Estimated by a model fitted to DFT

Formula  Space group  Case  Functional  Remark  +1/0 thermodynamic level (from VBM) [eV]
monoclinic HfO2  P21/c  substitutional Re on the Hf sublattice next to an extra, interstitial Li atom  estimated HSE06  shallow levels aren't counted  4.45